Estimates, from a fitted model

As discussed, the ML-estimated Debye temperature Θ_D of NaMoO3 is 574 kelvin.

The ML-estimated forbidden gap of Tl3AgIrO4 at room temperature is 1.2 eV.

In Bi0.04C0.96, ML-estimated shear modulus is 104 GPa.

Right, the ML-estimated band gap of CsC is 4.5 eV.

ML-estimated polycrystalline shear modulus of S0.02Zr0.98C0.97 is 170 GPa at RT.

The ML-estimated static dielectric constant ε_s of MgHfTa2O8 has a value of 22.

The ML-estimated band gap of SeB66 takes the value 1.78 eV.

Quick answer: Li23Yb6 has a room-temperature ML-estimated enthalpy of formation from the elements of -0.01 eV/at..